Estimates for ideal, clean interfaces

When a film of Zr2N2S (0001) on cubic boron nitride (110) is calculated with ML-predicted r2SCAN+rVV10, the interface separation energy is 1.19 J m⁻².
We ran ML-predicted r2SCAN+rVV10 on beryllium (0001) on germanium dioxide (110) (rutile type) (remark: this method failed a lab check: a work of adhesion's change between two substrates) and found that its work of interfacial separation per unit area is 1.19 J m⁻².